# Values estimated by a neural network for possibly hypothetical materials (not first-principles results)

formula; space group; theory; lead of parallel spins over the best other order [meV per magnetic atom]
Mg₁₄NiAlO₁₆; P3̄m1, no. 164; ML-r2SCAN+U; -7
Mn₁₆ZnCu₇Sb₁₆; Pca2₁, no. 29; ML-r2SCAN meta-GGA; -36
dimanganese silicate; R3̄, no. 148; ML-r2SCAN+U; -58
Lu₄Cu₄Mn₃FeSc₄O₂₀; Pm, no. 6; ML-r2SCAN+U; -145